Surrogate-model predictions

Q: What does surrogate r2SCAN meta-GGA give for C-vacancy-assisted migration of C-site In in 3C-SiC (F-43m) (2- charge state)?
A: The migration barrier is 5.11 eV.

Task: estimate the ML-predicted r2SCAN meta-GGA result for Fe migration by the interstitial mechanism in ZrO2 (P42/nmc) (tetragonal, charge +3).
Answer: migration barrier 2.21 eV

Task: estimate the estimated HSE06 hybrid DFT result for Ti migration by the interstitial mechanism in ZnTe (F-43m) (zinc-blende, charge 0).
Answer: migration barrier 1.18 eV

Task: estimate the estimated r2SCAN meta-GGA result for Ga-vacancy-assisted migration of Ga-site Zr in zincblende GaP (F-43m) (2- charge state).
Answer: migration barrier 2.15 eV